Surrogate-model predictions

## germanium, complex of an interstitial O atom and the Cl_Ge substitutional defect at nearest-neighbour separation
estimated HSE06 results
binding energy (positive if they attract) (Cl_Ge(-1) + O_i(0) → Cl_Ge–O_i(-1)): 0.77 eV

## rock-salt MgO, complex of Li in place of one Mg atom and substitutional Nb on the Mg sublattice
ML-HSE06 results
remark: shallow levels aren't counted
ε(+2/+1) above the valence band maximum: 2.98 eV

## polar orthorhombic HfO2, Mg_Hf-Cu_i pair
ML-estimated HSE06 results
complex binding energy, Mg_Hf(-1) + Cu_i(+2) → Mg_Hf–Cu_i(+1): 1.6 eV

## zinc-blende GaAs, rhenium atom occupying a gallium site beside arsenic on the gallium site
estimated HSE06 results
remark: shallow levels aren't counted
ε(+2/+1) − E_V: 0.5 eV

## ZrO2, interstitial Mn atoms in charge state +2, tetragonal
estimated HSE06 results
long-range migration barrier: 2.06 eV

## bixbyite In2O3, In monovacancy with As substituting for O as its nearest neighbour
estimated HSE06 results
remark: shallow levels aren't counted
+5/+4 level relative to the VBM: 0.45 eV

## La2O3 in P-3m1, vacancy-assisted P on O sites (with V_O) carrying total charge -1, hexagonal
surrogate r2SCAN results
migration barrier: 1.97 eV

## zinc-blende AlAs, Ti_Al-W_Al complex
ML-predicted HSE06 results
binding energy (positive if they attract) (Ti_Al(+1) + W_Al(+1) → Ti_Al–W_Al(+2)): -0.09 eV

## 4H-SiC, Mg on the Si sublattice next to the Fe_i defect
estimated HSE06 results
binding energy (positive if they attract) (Fermi level at the conduction band's bottom): 0.65 eV

## 2H-WS2 in P63/mmc, Mg substituting for W in the first coordination shell of a single Zn atom replacing W
ML-estimated HSE06 results
binding energy at E_F = the conduction band's bottom: -1.77 eV

## SrTiO3 in I4/mcm, migration of interstitial niobium, tetragonal, charge +3
estimated r2SCAN results
migration energy: 1.9 eV

## sinoite (Si2N2O), nearest-neighbor pair of a chromium interstitial and potassium in place of one silicon atom
ML-HSE06 results
remark: shallow levels aren't counted
ε(+1/0) measured down from the conduction band edge: 5.1 eV